K2YB8IO7 (Fm-3m, cubic)
functional: ML-HSE06
estimated band gap: 3.72 eV

Mg11Zn4SnTe16 (I-42m, tetragonal)
functional: ML-HSEsol
estimated band gap: 1.34 eV

KCeMnS3 (Cmcm, orthorhombic)
functional: ML-HSE06
estimated band gap: 2.63 eV

Rh2Hf3O9 (C2/c)
functional: ML-HSE06
estimated band gap: 2.96 eV